ML-r2SCAN+rVV10 shifted to the HSE06 gap gives FeSn2As2RuSe10 (space group P2_12_12_1, orthorhombic) a photon energy hν at the 1 per micron onset of direct absorption of 1.24 eV.

ML-r²SCAN predicts that Li3TbHo3AgS8 (space group P-1, triclinic) has a birefringence magnitude of 0.100.